# Values estimated by a neural network for known or invented materials (not calculations)

Cu3NbTe4 (#215), neutral Cu monovacancy, at the Cu-rich extreme by ML-r2SCAN → ΔE_f 0.95 eV
Al32BiAs31 (#215), neutral Al monovacancy, at the Al-rich extreme by ML-r2SCAN → ΔE_f 3.66 eV
AgNb2SeGe2 (#12), neutral Ag monovacancy, at the Ag-rich extreme by ML-r²SCAN+rVV10 → ΔE_f 0.25 eV
CePt2In (Fm-3m), neutral In vacancy, In-rich by ML-PBEsol → ΔE_f 2.07 eV
CuAl (#221), neutral Cu monovacancy, at the Cu-rich extreme by ML-r2SCAN → ΔE_f -0.06 eV
Cu4AgIn3 (#123), neutral Cu monovacancy, at the Cu-rich extreme by ML-r2SCAN → ΔE_f -0.15 eV
BaNiRuO5 (#15), neutral O monovacancy, at the O-rich extreme by ML-r2SCAN → ΔE_f 1.60 eV
Rb3Li2V5S14O2 (#2), neutral S monovacancy, at the S-rich extreme by ML-r2SCAN → ΔE_f 0.38 eV
CaYZnP21 (P-1), neutral P vacancy, P-rich by ML-r²SCAN+rVV10 → ΔE_f 1.02 eV
Ba2InPaO6 (#225), neutral In monovacancy, at the In-rich extreme by ML-r2SCAN → ΔE_f 8.16 eV
Mg5Ir2 (#15), neutral Ir monovacancy, at the Ir-rich extreme by ML-r2SCAN → ΔE_f 1.54 eV
Cs2NaSnBiTe6 (#35), neutral Te monovacancy, at the Te-rich extreme by ML-r²SCAN+rVV10 → ΔE_f 0.66 eV
Ho3CoO6 (#36), neutral Ho monovacancy, at the Ho-rich extreme by ML-r2SCAN → ΔE_f 12.37 eV
Mn2CoGe (#216), neutral Mn monovacancy, at the Mn-rich extreme by ML-r2SCAN → ΔE_f -0.17 eV
Cd3P2 (#137), neutral Cd monovacancy, at the Cd-rich extreme by ML-r²SCAN+rVV10 → ΔE_f 1.57 eV
stannite-type Ag2ZnGeS4, neutral Ag monovacancy, at the Ag-rich extreme by ML-r2SCAN → ΔE_f 0.65 eV